Values estimated by a neural network for real and hypothetical materials (not calculations):

ML-r2SCAN run on Ni2CuGa (Fm-3m), neutral Ga vacancy, Ga-rich finished: defect formation energy = 2.45 eV
ML-r2SCAN run on Sr5MgAl2(GdO3)6 (R-3, rhombohedral) finished: electronic permittivity by r2SCAN = 3.87
ML-r2SCAN+rVV10 with HSE06 band edges run on Os (0001) deposited on MgCO3 (10−14) finished: electron barrier = 2.91 eV
ML-HSE06 run on K2H4SbO6 (C2/c) finished: predicted band gap = 4.04 eV
ML-HSE06 run on P2S5 (C2), Nb on S's site (remark: further charges may be stable) finished: transition level above valence band (+1/0) = 1.16 eV
ML-r2SCAN run on Ca4SeS3 (F-43m), (100) surface, from the bulk band edges finished: ionization energy = 5.42 eV
ML-r2SCAN run on CaOs2Ti2 (I4/mmm, tetragonal) finished: energy of formation = -0.35 eV/atom
ML-HSE06 with spin–orbit coupling run on In0.25Al0.75As0.8125P0.1875–AlSb0.1875As0.8125 heterointerface, coherently strained to (001)-oriented GaAs (remark: this method failed a lab check) finished: hole barrier from the first layer into the second = -0.26 eV
ML-r2SCAN+rVV10 run on amorphous Si50Mg30Ti20 oxide (remark: a learned potential made the glass) finished: density = 2.86 g/cm³
ML-r2SCAN run on Fe deposited on diamond (110) finished: interface energy = 5.07 J/m²
ML-HSE06 run on Ag2RhF6 (P42/mnm) finished: predicted band gap = 0.11 eV
ML-r2SCAN+rVV10 run on (10-14) K2Na2ZnAs2 surface (R-3m, rhombohedral) finished: ionization energy = 2.78 eV
ML-r2SCANh run on Cs5GeO3(NH)(NH2) (Pc, monoclinic) (remark: without LO-TO splitting) finished: top optical phonon = 3371 cm-1
ML-HSE06 run on (010) Ca3SbP surface (Cmcm, orthorhombic), from the bulk band edges finished: ionization energy = 3.31 eV
ML-HSE06 with spin–orbit coupling run on GaSb–Al0.5Ga0.5As0.1875Sb0.8125 heterointerface, coherently strained to (001)-oriented InP (remark: this method failed a lab check) finished: hole barrier from the first layer into the second = 0.38 eV
ML-r2SCAN run on film of Tc3Cd on ZrO2, with 4.5 O/nm² at the interface (remark: a learned potential made the glass; this method failed a lab check) finished: effective work function = 4.55 eV